Estimates, from a fitted model

Columns: ML-estimated volume per atom [Å³]; ML-estimated formation energy [eV/atom]; ML-estimated shear modulus μ [gigapascals]; ML-estimated highest phonon frequency [cm⁻¹]; ML-estimated thermal conductivity λ [W/(m K)]
La5Zr2CuSe5O7: 18.80 -3.02 44.6 582 2.0
K5Mn2Ag3O4: 21.3 -1.12 16.2 522 1.6
Ho3Ge4H13: 10.64 -0.31 33.9 1740 4.6
LaBr2Pt: 28.0 -1.70 14.9 194 6.6
AlBH10C2: 9.95 -0.13 5.5 3143 2.8
K2RbYb6Gd3F30: 14.01 -4.09 32.2 566 1.8
EuZr6N9: 12.29 -1.76 121 727 5.2
Na2MnPO3F4: 12.42 -2.76 26.7 1127 1.8